Estimates, from a fitted model

For each compound: ML-estimated band gap [eV]; ML-estimated Vickers hardness [GPa]; ML-estimated thermal conductivity [W/(m K)]
B₆As₀.₁₅P₀.₈₅ 3.33 30.2 57
K₁.₉Rb₀.₁PtCl₆ 2.11 0.98 0.9
K3.2Rb0.8Hf3Se14 1.94 1.38 0.9
N₀.₂P₃.₈As₃ 0.76 3.45 5.2
Ca₂MgMoO₆ 2.75 8.7 3.3
K2As 0.64 1.00 1.1
FeN2O6 2.93 1.83 2.9
Na6InSb3 0.86 1.53 1.1
CuClBr 1.84 0.84 1.7
Gd0.6Pr0.4CoO3 1.26 11.3 3.7
VTe₀.₃Se₀.₇O₄ 1.97 5.1 1.7
Ba0.3Sr0.7Cu2SiSe4 2.45 2.87 0.61
InAlCl₆ 5.08 1.08 1.1
SbInS₄ 2.06 1.77 1.5
Ca2EuBiTe3O14 2.96 6.2 2.5
Dy2GeSe5 1.34 3.12 1.0
Pb₀.₆₁Cd₀.₃₉I₂ 2.63 0.52 0.39
KIn(ClO3)4 6.24 1.37 1.4
Na2HgSnS4 2.37 1.15 1.3
La₂HfSnPbS₈ 1.56 2.44 0.56
FeBi₂₅Te₃₉ 0.18 1.05 1.3
K₁.₂₅Sb₀.₈Bi₆.₄₅Pb₃.₅Se₁₅ 0.51 0.75 0.58
S₂Te 1.82 0.96 1.8
K₉LiV₃HS₁₃ 2.19 1.24 1.1
La₁₂Cd₅HgAs₁₂S₆ 0.93 3.38 1.2
BeLa₂O₄ 5.47 7.5 3.0
Tl₀.₉₅Rh₀.₀₅SbO₃ 2.76 3.15 2.7
RhAsS 1.32 12.4 14
Na₀.₄K₀.₆FeAs 0.50 3.04 4.2
NaV4K11O16 3.84 1.90 1.3
CsGaSn₂S₆ 2.83 2.20 0.9
BaNb2V2O11 2.09 5.1 2.2